The ML-estimated band-gap energy of As3 Cd2 Sb1 Si2 is on the order of 1.10 eV.
The ML-estimated band-gap energy of Be5Tl6Cl16 is on the order of 6.46 eV.
The ML-estimated band-gap energy of gallium copper selenide (Ga$_{1.1}$Cu$_{0.7}$Se$_{2.3}$) is on the order of 1.93 eV.
The ML-estimated band-gap energy of Sr0.2Ba0.8NaAsO4 is on the order of 5.29 eV.